Estimates for ideal, clean interfaces

[ML-predicted r2SCAN+rVV10] P4/mmm CoPt(100) on a R-3m KNdS2(10-14) substrate (remark: this method failed a lab check: work of separation): interface separation energy = 1.64 J/m²
[ML-predicted r2SCAN+rVV10] Fm-3m ZrN(100) on a Fm-3m Cu(111) substrate: interface separation energy = 2.39 J/m²